Properties predicted by machine learning for known or invented materials:

The (111) surface of Zn in Fm-3m was studied in ML-r²SCAN, where its E_vac − EF equals 4.23 eV. The (0001) surface of AlZnCo2Ge in P-3m1 was studied in ML-r²SCAN, where its E_vac − EF equals 4.55 eV. Within ML-r²SCAN, the Cu₂Mg₃Y (101̄1) surface in P6₃/mmc is found to have an E_vac − EF of 3.45 eV. the ReScZr (001) surface in Pnma was studied in ML-r²SCAN, where its E_vac − EF equals 3.14 eV.